A machine-learned model estimated all of the following values to approximate the stated functional; they are not calculations or measurements. Some random noise has been added.

The ML-HSE06 prediction for the binding energy of the complex (neutral defects, > 0 is attractive) of the (S(Si) + Au(Ge)) complex in zinc-blende Si0.5Ge0.5 (an ordered alloy) is about 1.9 eV.
Note that the ML-HSE06 Eb for neutral pair from neutral constituents (positive = bound) for a complex of Cr in an interstitial position and Ti at a substitutional site in elemental silicon (Si) is 1.2 eV.
According to ML-HSE06, the interstitial trapping energy (energy before capture minus energy after, neutral charge states throughout) for one Na atom in an interstitial position attached to a cluster of three S substituted next to a vacancy in diamond cubic Si (Fd-3m) equals 3.00 eV.
[ML-HSE06] The pairing energy for neutral pair from neutral constituents (isolated defects minus complex) for the (Y_Ge–Sn_Ge) defect complex in diamond-cubic germanium is 0.4 eV.
Method: ML-HSE06; property: binding energy (positive if they attract) (between neutral defects); structure: Cd on the Si site adjacent to Sn on the Si site in zinc-blende Si0.5Ge0.5 (ordered alloy structure); value: 0.7 eV.
This section concerns Mg on Ge's site next to interstitial Cu in zinc-blende SiGe (F-43m, an ordered alloy), whose pairing energy (positive = bound) for neutral pair from neutral constituents in ML-HSE06 is 1.83 eV.
The predicted binding energy (positive if they attract) (between neutral defects) for the Re–Nb complex ($\mathrm{Re_{Ge}}$–$\mathrm{Nb_{i}}$) in zincblende Si$_{0.5}$Ge$_{0.5}$ (ordered alloy structure), using ML-HSE06, is 1.8 eV.
Here the association energy (neutral pair from neutral constituents, energy released on pairing) for Co<sub>Si</sub>–Cu<sub>Si</sub> in zincblende Si<sub>0.5</sub>Ge<sub>0.5</sub> (F-43m, an ordered alloy) is given by ML-HSE06 as about 0.6 eV.
Applied to an extra H atom between lattice sites added to a vacancy whose nearest neighbours include three Sb in diamond-cubic Ge, ML-HSE06 gives the trapping energy (energy released when the neutral cluster binds one more neutral interstitial) as about 1.87 eV.
When the molybdenum-titanium pair (Mo_Ge–Ti_i) in diamond-cubic germanium (Fd-3m, No. 227) is treated with ML-HSE06, the binding energy (positive if they attract) (between neutral defects) is about 2.56 eV.
The ML-HSE06 value of the E_bind (energy cost of separating the pair) for neutral defects for the cadmium-copper pair (Cd_{Si}–Cu_{Si}) in elemental silicon-I is 1.3 eV.
Turning to the Ni_i-Te_Ge associate in diamond-cubic germanium (Fd-3m), the ML-HSE06 pairing energy (isolated defects minus complex) for neutral defects amounts to 0.4 eV.
With ML-HSE06, the binding energy of the complex (positive = bound) for neutral pair from neutral constituents for a defect pair of Se on a lattice site and a Cr interstitial (Se_Ge–Cr_i) in α-Ge is 1.3 eV.
The table lists the ML-HSE06 binding energy Eb (positive means attraction) for neutral defects for a Mn–Li defect pair (Mn_i–Li_i) in zinc blende SiGe (modeled as an ordered alloy) as 0.8 eV.
With ML-HSE06, the neutral-interstitial binding energy for the defect in diamond-cubic germanium (Fd-3m, No. 227) made by adding one Co atom in an interstitial position to a vacancy whose nearest neighbours include three Al is 2.36 eV.
With exchange and correlation described by ML-HSE06, the binding energy (positive if they attract) (between neutral defects) for a complex of nitrogen substituting for germanium and zirconium substituting for silicon in zinc-blende Si₀.₅Ge₀.₅ (modeled as an ordered alloy) is about 2.8 eV.
